Machine-learning estimates, not calculations

When a complex of substitutional C on the Ga sublattice and a K_i interstitial in wurtzite GaN (space group P63mc) is calculated with estimated HSE06, the binding energy associated with C_Ga(+1) + K_i(+1) → C_Ga–K_i(+2) is 0.29 eV.
When Co migration by the interstitial mechanism in Sc2O3 (space group Ia-3) (bixbyite, charge +2) is calculated with ML-estimated r2SCAN, the diffusion barrier is 1.3 eV.
When a nearest-neighbor pair of Ni in place of one Ga atom and Ga on the Sb site in cubic GaSb is calculated with surrogate HSE06 (remark: shallow levels aren't counted), the 0/-1 level, VBM-referenced is 0 eV.
We ran ML-predicted HSE06 on interstitial F and the I-on-O substitution on neighbouring sites in low quartz (SiO2) (remark: shallow levels aren't counted) and found that its ε(+2/+1) referenced to the valence band edge is 0.56 eV.
When a zirconium atom occupying an aluminum site paired with a sodium interstitial in α-Al2O3 is calculated with ML-predicted HSE06, the binding energy (positive if they attract) (between neutral defects) is 1.89 eV.
When Cl on O's site next to Ga on Sn's site in rutile SnO2 is calculated with surrogate HSE06 (remark: shallow levels aren't counted), the ε(+1/0) above the valence band maximum is 0.62 eV.
When the nearest-neighbour configuration of one Mo atom in place of a host Al atom and Y occupying one Al site in wurtzite AlN (space group P63mc) is calculated with surrogate HSE06 (remark: shallow levels aren't counted), the location of ε(+2/+1) above the valence band edge is 1.93 eV.
When the +1 state of O-site As with an adjacent O vacancy in In2O3 (bixbyite) is calculated with surrogate HSE06, the migration barrier is 2.29 eV.
When an extra, interstitial cobalt atom beside scandium replacing a hafnium atom in ferroelectric orthorhombic HfO2 is calculated with ML-predicted HSE06 (remark: shallow levels aren't counted), the transition level below conduction band (+2/+1) is 4.24 eV.
When substitutional C on the Ge sublattice next to a Li atom at an interstitial site in zinc-blende SiGe (an ordered alloy) is calculated with estimated HSE06, the energy lowering upon pairing, C_Ge(0) + Li_i(+1) → C_Ge–Li_i(+1) is -0.14 eV.
When Nb_Zn + V_Zn complex in the -2 charge state in ZnSe (space group F-43m) (zinc-blende) is calculated with surrogate r2SCAN, the hopping barrier for long-range diffusion is 1.67 eV.
When a Li interstitial beside Bi in place of one Ge atom in germanium is calculated with ML-HSE06, the association energy for Bi_Ge(+1) + Li_i(+1) + 2 e⁻ → Bi_Ge–Li_i(0) is 0.06 eV.
We ran ML-estimated HSE06 on the nearest-neighbour pair of Si at an interstitial site and a single C atom replacing Si in diamond cubic Si (space group Fd-3m) (remark: shallow levels aren't counted) and found that its ε(0/-1) measured down from the conduction band edge is 0.12 eV.
We ran ML-predicted HSE06 on a complex of a Si_Ga substitution and a Cr_i interstitial in zinc-blende GaAs and found that its binding energy (positive if they attract) (Si_Ga(+1) + Cr_i(+1) → Si_Ga–Cr_i(+2)) is -0.25 eV.
When Li on Si's site next to Zr on Si's site in β-Si3N4 is calculated with surrogate HSE06 (remark: shallow levels aren't counted), the transition level above valence band (0/-1) is 0.82 eV.
When diffusing Ru interstitials in charge state +1 in SiC (space group P63mc) (4H) is calculated with ML-r2SCAN, the rate-limiting migration barrier is 2.17 eV.